Machine-learned estimates follow: all values approximate what the named method would give, and none is a calculation or measurement. Some random noise has been added.

With ML-estimated DFT-HSE06, the binding energy (positive if they attract) (between neutral defects) for Cu on Ge's site next to interstitial Au in diamond-cubic Ge (Fd-3m) is 1.9 eV.
For the magnesium–aluminum complex (Mg_C–Al_i) in diamond (carbon), the association energy (neutral defects, isolated defects minus complex) expected from ML-estimated DFT-HSE06 is 7.6 eV.
Using ML-estimated DFT-HSE06, we find that the complex binding energy (neutral pair from neutral constituents, positive means attraction) for the iron interstitial next to the tantalum interstitial in Si is about 1.29 eV.
For the As-Ag pair (As<sub>O</sub>–Ag<sub>Al</sub>) in rhombohedral lanthanum aluminate (R-3c, no. 167), the binding energy for neutral pair from neutral constituents (energy released on pairing) at the ML-estimated DFT-HSE06 level of theory is 1.1 eV.
ML-estimated DFT-HSE06 puts the Eb (neutral defects, positive if bound) for Bi on Ge's site next to interstitial B in diamond-cubic Ge (Fd-3m) at 0.66 eV.
Note on the Sn (100)/ZnO (10-10) interface with 1/4 ML of hydrogen (remark: not checked against measurements): relaxed work of separation (impurity left on the energetically preferred surface) with ML-estimated DFT-r2SCAN is 0.5 J m⁻².
For a film of Ba (110) on TiN (110) with 8.9e14 hydrogen atoms per square centimetre at the interface (remark: not checked against measurements), the work of adhesion (energy per area to part the interface into relaxed surfaces, leaving the impurity where the energy is lower) at the ML-estimated DFT-r2SCAN level of theory is 2.40 J m⁻².
In the case of the Ir (111)/Na2O (111) interface after the addition of titanium at 0.11 monolayer coverage (remark: this method failed a lab check: a work of adhesion's change between two substrates), the relaxed work of separation from ML-estimated r2SCAN+rVV10 is 1.4 J m⁻².
Applied to NiGe (210) coated with TiN (001), with hydrogen at 11.0 atoms per nm² at the boundary (remark: this method has passed no lab check, and failed one on pairs that react), ML-estimated r2SCAN+rVV10 gives the impurity-modified work of separation as about 0.8 J m⁻².
At the ML-estimated DFT-r2SCAN level, the energy of segregation (dopant at the optimal interface site minus dopant in the semiconductor) for the Au_i defect at the interface of Si (111) with an overlayer of Hf3Si2 (remark: an idealized interface) is -2.59 eV.
Note on the vacancy-dopant cluster BGe3V in Si (remark: all defects neutral): total cluster binding energy with ML-estimated DFT-HSE06 is 2.25 eV.
For the complex formed by interstitial Zr and substitutional Au on the Y site in C-type Y$_{2}$O$_{3}$, the binding energy E$_{b}$ (neutral defects, > 0 is attractive) at the ML-estimated DFT-HSE06 level of theory is 8.4 eV.
Here the interfacial segregation energy for the Te_Si substitutional defect at the interface of a-Al0.6Nd0.4O1.5 on Si (100) (remark: an idealized interface; a learned potential made the glass) is given by ML-estimated DFT-r2SCAN as about -0.3 eV.
For the interface segregation energy of the Al_i defect placed at the a-Al0.6Si0.4O1.7-on-Si (100) interface (remark: an idealized interface; a learned potential made the glass), ML-estimated DFT-r2SCAN yields about -1.3 eV.
Within ML-estimated DFT-r2SCAN, the best-site segregation energy for an interface between VNi2 and Ge (100) containing the C_i defect (remark: an idealized interface) comes to -3.6 eV.
What does ML-estimated DFT-r2SCAN give for the work of adhesion (energy per area to part the interface into relaxed surfaces, leaving the impurity where the energy is lower) of the Ir (001)/TiO2-ended BaTiO3 (001) interface after the addition of 6.3 atoms of phosphorus per square nanometre (remark: not checked against measurements)? 0.5 J m⁻².
In the case of an interface holding an amount of oxygen equivalent to 0.13 ML between Cu (111) and RuO2 (110) (remark: this method has passed no lab check, and failed one on pairs that react), the work of separation from ML-estimated r2SCAN+rVV10 is about 1.59 J m⁻².
